Estimated by a model fitted to DFT

## zinc-blende SiGe (F-43m), Co_Ge substitution next to phosphorus replacing a germanium atom, an ordered alloy
estimated HSE06 results
binding energy (positive if they attract) (between neutral defects): 0.86 eV

## 4H-SiC, Ti_Si-Ni_i pair
ML-HSE06 results
fixed-charge binding energy (q = +2): 0.46 eV

## wurtzite GaN (P63mc), Zn at a Ga site beside Ge on the Ga site
ML-HSE06 results
energy lowering upon pairing, Ge_Ga(+1) + Zn_Ga(-1) → Ge_Ga–Zn_Ga(0): 0.52 eV

## hafnon, HfSiO4, complex of arsenic on the silicon site and sodium in place of one silicon atom
ML-estimated HSE06 results
complex binding energy, As_Si(+1) + Na_Si(0) → As_Si–Na_Si(+1): 0.4 eV

## h-BN (P63/mmc), C on N's site next to Lu on B's site
estimated HSE06 results
binding energy (Fermi level at mid-gap): 0.36 eV

## wurtzite ZnO, 1NN complex of one Sr atom in place of a host Zn atom with a single Ag atom replacing Zn
ML-estimated HSE06 results
binding energy (positive if they attract) (Ag_Zn(-1) + Sr_Zn(0) → Ag_Zn–Sr_Zn(-1)): 0.04 eV

## monoclinic ZrO2, complex of aluminum replacing a zirconium atom and silicon in place of one oxygen atom
surrogate HSE06 results
energy lowering upon pairing, Al_Zr(-1) + Si_O(+4) → Al_Zr–Si_O(+3): 3.25 eV

## HfZrO4 (Pc), nearest-neighbour configuration of a single Y atom replacing Hf and Li at a site normally held by Zr, an ordered alloy
ML-predicted HSE06 results
binding energy of the -2 complex: 0.32 eV

## cubic ZnSe, Zn vacancy directly beside a single Co interstitial
ML-HSE06 results
E_B (neutral): 3.56 eV

## fluorite CaF2, Na_Ca-Si_Ca complex
ML-predicted HSE06 results
binding energy (positive if they attract) (Fermi level at mid-gap): 1.06 eV

## bixbyite Sc2O3, Ca_Sc-Sn_Sc complex
ML-HSE06 results
complex binding energy, Ca_Sc(0) + Sn_Sc(+1) → Ca_Sc–Sn_Sc(+1): 0.18 eV

## baddeleyite-type HfO2, complex of the Lu-on-Hf substitution and a vacant Hf site at nearest-neighbour separation
surrogate HSE06 results
charge-conserving binding energy for Lu_Hf(-1) + v_Hf(-2) → Lu_Hf–v_Hf(-3): -0.02 eV